A fitted model's guesses for possibly hypothetical materials:

1. Ag₂SnSeS₂ (Cmc2₁): ML-r2SCAN meta-GGA polaron binding energy for electrons 6 meV
2. Rb4KLiGa2F12 (R-3m): ML-r2SCAN meta-GGA polaron binding energy for electrons 197 meV
3. Rb₃YNb₂O₈ (P3̄m1): ML-r2SCAN meta-GGA polaron binding energy for electrons 192 meV
4. BaIn2O4 (Fd-3m): ML-r2SCAN meta-GGA polaron binding energy for electrons 80 meV
5. Pt2In2O7 (Fd-3m): ML-r2SCAN meta-GGA polaron binding energy for electrons 45 meV
6. BaLu₂O₄ (Fd3̄m): ML-r2SCAN meta-GGA polaron binding energy for electrons 121 meV
7. SmGd7Mo12O48 (P213): ML-r2SCAN meta-GGA polaron binding energy for electrons 292 meV
8. Rb2Mg3Al2HgS8 (Pc): ML-r2SCAN meta-GGA polaron binding energy for electrons 62 meV
9. Pr₆Si₄S₁₇ (P1̄): ML-r2SCAN meta-GGA polaron binding energy for electrons 92 meV
10. ordered Mg₀.₇₅Cd₀.₂₅O (P4̄3m): ML-r2SCAN meta-GGA polaron binding energy for electrons 89 meV
11. Ni₂SnOCl₆ (Cc): ML-r2SCAN meta-GGA polaron binding energy for electrons 118 meV
12. Ag2CdSiS4 (I-42m): ML-r2SCAN meta-GGA polaron binding energy for electrons 20 meV
13. rubidium metaborate (R3̄m): ML-r2SCAN meta-GGA polaron binding energy for electrons 161 meV
14. ScGe₂TaO₈ (I4̄m2): ML-r2SCAN meta-GGA polaron binding energy for electrons 252 meV
15. Ba₆Sr₂Li₂Sn₂Te₉S₂ (P1̄): ML-r2SCAN+rVV10 and r2SCAN polaron binding energy for electrons 36 meV
16. BaBe₃O₄ (P6̄2c): ML-r2SCAN meta-GGA polaron binding energy for electrons 165 meV
17. CdBeS₂ (I4̄2d): ML-r2SCAN meta-GGA polaron binding energy for electrons 30 meV
18. Ba2SrLaInS6 (P-1): ML-r2SCAN+rVV10 and r2SCAN polaron binding energy for electrons 70 meV
19. Rb3BS3 (P21/m): ML-r2SCAN meta-GGA polaron binding energy for electrons 132 meV
20. Ga₆Cu₃As₃Se₂S₄ (I4̄2m): ML-r2SCAN meta-GGA polaron binding energy for electrons 5 meV
21. Ag₆Sn₃Se₃S₂O₄ (P1̄): ML-r2SCAN meta-GGA polaron binding energy for electrons 21 meV
22. BaSrGe (Pnma): ML-r2SCAN meta-GGA polaron binding energy for electrons 8 meV
23. barium triselenide (P4̄2₁m): ML-r2SCAN+rVV10 and r2SCAN polaron binding energy for electrons 22 meV
24. BaMg₂Si₂O₇ (Cmcm): ML-r2SCAN meta-GGA polaron binding energy for electrons 150 meV